props['PuSiO4']['ML-estimated formation enthalpy'] = '-3.37 eV atom⁻¹'
Re: ML-estimated volume per atom of Cs3UMo5C5N5O2
It's 17.9 Å³.